Estimated by a model fitted to DFT

formula  symmetry  system  functional  result
anatase TiO₂  I4₁/amd  N_O-Br_O pair  ML-estimated HSE06  binding energy Eb for (Br_O–N_O)⁶⁺ from Br_O⁺ + N_O⁵⁺ (positive = bound) -0.28 eV
diamond cubic Si  Fd3̄m  V_Si-Pd_Si pair  surrogate HSE06  binding energy Eb for (Pd_Si–V_Si)⁻ from Pd_Si⁰ + V_Si⁻ (positive = bound) 3.07 eV
garnet Y₃Al₅O₁₂  -  diffusion of interstitial La, 3+ charge state  estimated r2SCAN  migration barrier 1.69 eV
monoclinic HfO₂  -  Mnᵢ-Ba_Hf pair  ML-estimated HSE06  binding energy Eb for neutral pair from neutral constituents (positive = bound) 4.51 eV